* Pb3Zr5Te (P63/mcm): ML-DFT (r2SCAN) shear modulus 58 GPa
* HgAg6BaI8Cl2 (Cm): ML-r2SCAN+rVV10 shear modulus 5.3 GPa
* Ca23HfW7PoO48 (P-1): ML-r2SCAN+rVV10 shear modulus 70 GPa
* NdAuSi2 (Cmcm): ML-DFT (r2SCAN) shear modulus 52 GPa
* MgRh3Be (P3m1): ML-DFT (r2SCAN) shear modulus 75 GPa
* DySc3Mn2Mg2Li4O12 (P2): ML-r2SCAN+U shear modulus 80 GPa
* AuIr2Y4 (R-3m): ML-DFT (r2SCAN) shear modulus 35.4 GPa
* Y2B4C (Immm): ML-DFT (r2SCAN) shear modulus 135 GPa